## MnW3 (space group #129), (001) surface plane
an ML model of the study of adsorption in HSE06+D4 (starting from r2SCAN's structures) results
H* adsorption energy ΔE_ads (hybrid DFT, HSE06+D4): -0.63 eV

## Zr3YN4 (space group #166), (01-18) surface plane
an ML model of the study of adsorption in HSE06 (starting from r2SCAN's structures) results
energy of oxygen adsorption with the Heyd–Scuseria–Ernzerhof (HSE06) functional: -0.98 eV

## Sn3Hf (space group Pnma), (112) surface
ML-RPBE results
RPBE-calculated hydrogen adsorption energy ΔE_H*: -0.24 eV

## Zr3Ti (space group #194), (10-16) surface plane
ML-RPBE results
*OH adsorption energy ΔE from RPBE: -2.25 eV

## Ni2SnSb (space group #51), (001) surface plane
an ML model of the study of adsorption in HSE06+D4 (starting from r2SCAN+rVV10's structures) results
ΔE_ads(CO) at the HSE06-D4 level: -1.16 eV

## Rb4MoFe (space group #123), (110) surface plane
an ML model of the study of adsorption in HSE06 (starting from r2SCAN's structures) results
adsorption energy E_ads of OH calculated with the HSE06 hybrid functional: -1.29 eV

## Rh3Au2Bi (space group #164), (11-20) surface plane
ML-RPBE results
RPBE-calculated hydrogen adsorption energy ΔE_H*: -0.42 eV

## HfTi4Te10 (space group #164), (0001) surface plane
ML-RPBE results
RPBE-calculated oxygen adsorption energy ΔE_O*: 1.24 eV

## Re3CoB3 (space group Cmcm), (112) surface
ML-RPBE results
RPBE-calculated hydrogen adsorption energy ΔE_H*: -0.54 eV

## SmRh2B2C (space group #139), (105) surface plane
ML-DFT (r2SCAN) results
O adsorption energy (r2SCAN): -1.27 eV

## RbBO2 (space group #9), (010) surface plane
an ML model of the study of adsorption in HSE06+D4 (starting from r2SCAN's structures) results
ΔE_ads(OH) at the HSE06-D4 level: 1.66 eV

## MgTiIn (space group #129), (111) surface plane
ML-RPBE results
RPBE-calculated oxygen adsorption energy ΔE_O*: -2.33 eV

## CoNi3 (space group #221), (111) surface plane
ML-BEEF-vdW, on RPBE's structures results
ΔE_ads of H* (DFT, BEEF-vdW): -0.41 eV

## Ru2PS3 (space group #4), (001) surface plane
ML-RPBE results
RPBE-calculated oxygen adsorption energy ΔE_O*: 0.94 eV

## HoNbO4 (space group #111), (100) surface plane
ML-DFT (r2SCAN) results
N adsorption energy (r2SCAN): 2.53 eV

## ZrAl5 (space group #65), (151) surface plane
ML-DFT (r2SCAN) results
r2SCAN E_ad(NH3): -0.99 eV

## Tb5CoBi2 (space group #62), (010) surface plane
ML-RPBE results
RPBE-calculated oxygen adsorption energy ΔE_O*: -3.15 eV

## Cu2IrSr (space group #31), (010) surface plane
ML-DFT (r2SCAN) results
r2SCAN E_ad(NH3): -0.79 eV

## Mg5Pt2 (space group #72), (211) surface plane
ML-RPBE results
RPBE-calculated chlorine adsorption energy ΔE_Cl*: -1.91 eV

## Li3LaP2 (space group #164), (0001) surface plane
an ML model of the study of adsorption in HSE06 (starting from r2SCAN+rVV10's structures) results
adsorption energy E_ads of CO calculated with the HSE06 hybrid functional: -0.30 eV

## FeB (space group #63), (010) surface plane
ML-RPBE results
*OH adsorption energy ΔE from RPBE: -0.09 eV

## Ba2Sr2NiCu4Ga (space group #11), (101) surface plane
ML-DFT (r2SCAN) results
r2SCAN E_ad(H2O): -0.78 eV

## GaSi9Pt6Se (space group #166), (10-14) surface plane
an ML model of the study of adsorption in HSE06+D4 (starting from r2SCAN's structures) results
ΔE_ads(OH) at the HSE06-D4 level: -1.24 eV

## Ti2Rh2Cu2InAl (space group #115), (112) surface plane
ML-RPBE results
*OH adsorption energy ΔE from RPBE: -1.17 eV

## Mg4Pd3Cu (space group #166), (01-18) surface plane
ML-RPBE results
*CH3 adsorption energy ΔE from RPBE: 0.98 eV

## Co4Pb (space group #65), (010) surface plane
ML-RPBE results
RPBE-calculated oxygen adsorption energy ΔE_O*: 1.50 eV

## AgSe (space group #216), (331) surface plane
ML-RPBE results
RPBE-calculated hydrogen adsorption energy ΔE_H*: 0.05 eV

## Mn9Se2 (space group Pbam), (010) surface
ML-DFT (r2SCAN) results
F adsorption energy (r2SCAN): -1.51 eV

## Mg3Be4P4S (space group #166), (10-11) surface plane
ML-RPBE results
*OH adsorption energy ΔE from RPBE: -0.14 eV

## Fe3AgSi2 (space group #47), (110) surface plane
ML-RPBE results
RPBE-calculated nitrogen adsorption energy ΔE_N*: -0.37 eV

## ZnIn3Ni4Au8 (space group P4mm), (001) surface
ML-RPBE results
RPBE-calculated hydrogen adsorption energy ΔE_H*: 0.26 eV

## DyMo6S8 (space group #47), (122) surface plane
ML-RPBE results
*CO adsorption energy ΔE from RPBE: -1.09 eV